ML-DFT-r2SCAN predicts that Nb3Ir on AlGaN2(000-1) has an interfacial energy of 0.99 J/m^2.
ML-DFT-r2SCAN predicts that Mg5Ga2 on O-terminated diamond(111) has an interfacial energy of -5.16 J/m^2.